Crystal; Space group; System; Theory; Formation enthalpy [eV]
CoRuSi2; P21; neutral Co vacancy, Co-rich; ML-r2SCAN; 1.1